Machine-learning estimates, not calculations

estimated r2SCAN+rVV10 run on ZnF₂(100) on BaAgP(0001) finished: work of separation = 0.65 J/m²